Estimated by a model fitted to DFT

Calculations on the Ga (001)/RuAl (100) interface with surrogate r²SCAN+rVV10 yield a work of separation of 5.27 J/m².
Calculations on Cmcm BaPd(111) on Cmcm ZrSi2(010) with surrogate r²SCAN+rVV10 yield a work of separation of 2.47 J/m².
With surrogate r²SCAN+rVV10, we obtain for the MoB (001)/SiO2 (110) [I-42d] interface (remark: this method failed a lab check: work of separation) a work of separation of 1.68 J/m².
With surrogate r²SCAN+rVV10, we obtain for Pm-3m FeNi3(111) on Pnnm RuP2(010) (remark: this method failed a lab check: work of separation) a work of separation of 3.61 J/m².
With surrogate r²SCAN+rVV10, we obtain for the ZnAl2O4 (110)/InGaO3 (0001) interface a work of separation of 2.2 J/m².
Calculations on the α-W (110)/CaMoO4 (101) interface with surrogate r²SCAN+rVV10 (remark: this method failed a lab check: work of separation) yield a work of separation of 1.06 J/m².
Calculations on the Cr (111)/hexagonal Co (0001) interface with surrogate r²SCAN+rVV10 yield a work of separation of 4.29 J/m².
Calculations on the CoSn2 (101)/SrAgP (10-10) interface with surrogate r²SCAN+rVV10 (remark: this method failed a lab check: work of separation) yield a work of separation of 0.92 J/m².
Calculations on the MoSi2 (110)/CoPt (101) interface with surrogate r²SCAN+rVV10 yield a work of separation of 4.2 J/m².
With surrogate r²SCAN+rVV10, we obtain for Fm-3m Co2FeAl(111) on P21/m PbTi3O7(100) (remark: this method failed a lab check: work of separation) a work of separation of 1.31 J/m².
With surrogate r²SCAN+rVV10, we obtain for Pt(111) on Ta2B(101) (CuAl2 structure) (remark: this method has passed no lab check, and failed one on pairs that react) a work of separation of 5.4 J/m².
With surrogate r²SCAN+rVV10, we obtain for In(101) on N-ended Ta2N(11−21) (ε-Fe2N structure) (remark: this method has passed no lab check, and failed one on pairs that react) a work of separation of 1.14 J/m².